## Pm-3m SrTiO3(110) on Fd-3m Si(100)
ML-r2SCAN+rVV10 with HSE06 band edges results
valence offset (film less substrate): -2.8 eV

## cubic Cu₃NbSe₄ (110) on a rhombohedral AgInO₂ (011̄2) substrate
ML-r2SCAN+rVV10 with HSE06 band edges results
valence offset (film less substrate): 0.9 eV

## cubic BAs (100) on a Rh₂Te₃ (100) (Pbcn) substrate
ML-r2SCAN+rVV10 with HSE06 band edges results
valence offset (film less substrate): 0.1 eV

## monoclinic Te₂O₅ (100) on a grossite CaAl₄O₇ (110) substrate, coincidence cell 2
ML-r2SCAN+rVV10 with HSE06 band edges results
valence offset (film less substrate): -0.3 eV

## Pnma BaBr2(001) on Fd-3m La2Hf2O7(110)
ML-r2SCAN+rVV10 with HSE06 band edges results
valence offset (film less substrate): 0.4 eV

## P63/mmc MnTe(11-20) on P42/mnm SnO2(110), fit 2
ML-r2SCAN+rVV10 with HSE06 band edges results
valence offset (film less substrate): 3.2 eV

## monoclinic MgWO₄ (010) on a cubic Si (100) substrate, coincidence cell 3
ML-r2SCAN+rVV10 with HSE06 band edges results
valence offset (film less substrate): -3.9 eV

## tetragonal GeO₂ (100) on an orthorhombic SrGd₂O₄ (001) substrate
ML-r2SCAN+rVV10 with HSE06 band edges results
remark: 4f levels left out
valence offset (film less substrate): -1.3 eV

## R-3m NaHoS2(10-14) on P63mc PrN(11-20)
ML-r2SCAN+rVV10 with HSE06 band edges results
remark: 4f levels left out
valence offset (film less substrate): -0.9 eV

## tetragonal InGaP₂ (112) [zincblende (110)] on a cubic ZnAl₂O₄ (110) substrate
ML-r2SCAN+rVV10 with HSE06 band edges results
valence offset (film less substrate): 3.0 eV

## Pmn21 Cu2MgSiS4(010) on P63mc InN(10-10)
ML-r2SCAN+rVV10 with HSE06 band edges results
valence offset (film less substrate): 0.3 eV

## trigonal PtS₂ (0001) on a hexagonal WSe₂ (0001) substrate
ML-r2SCAN+rVV10 with HSE06 band edges results
valence offset (film less substrate): -0.6 eV